{"compound": "CeFO", "space_group": "P4/nmm, tetragonal", "system": "(001)-oriented surface", "method": "ML-DFT-r2SCAN", "predicted surface bandgap E_g [eV]": 1.19}
{"compound": "F6FeGaV", "space_group": "P312, trigonal", "system": "(0001)-oriented surface", "method": "ML-r2SCAN+U", "predicted surface bandgap E_g [eV]": 2.00}
{"compound": "Cs3NbS4", "space_group": "Pnma, orthorhombic", "system": "(010)-oriented surface", "method": "ML-r2SCAN+rVV10", "predicted surface bandgap E_g [eV]": 2.84}
{"compound": "Co7F47Li8Mn", "space_group": "P-1, triclinic", "system": "(010)-oriented surface", "method": "ML-r2SCAN+U+rVV10", "predicted surface bandgap E_g [eV]": 1.03}
{"compound": "KReO4", "space_group": "Pnma", "system": "(301) surface", "method": "ML-DFT-r2SCAN", "predicted surface bandgap E_g [eV]": 4.65}
{"compound": "GaMnZr", "space_group": "F-43m, cubic", "system": "(110)-oriented surface", "method": "ML-DFT-r2SCAN", "predicted surface bandgap E_g [eV]": 0.35}
{"compound": "gillespite-type BaCrO10Si4", "system": "(001)-oriented surface", "method": "ML-r2SCAN+U", "predicted surface bandgap E_g [eV]": 2.88}
{"compound": "AgBaTe2", "space_group": "C2/c, monoclinic", "system": "(100)-oriented surface", "method": "ML-DFT-r2SCAN", "predicted surface bandgap E_g [eV]": 0.62}